Machine-learning estimates for possibly hypothetical materials

[ML-HSE06 hybrid DFT] NaAg5F6 (C2/m, monoclinic): estimated Eg = 1.7 eV